Ni2CrSbO6 (R32) by ML-r2SCAN+U → bulk modulus 202 GPa
SrLaIn4 intermetallic (P-3m1, no. 164) by ML-PBEsol → bulk modulus 48 GPa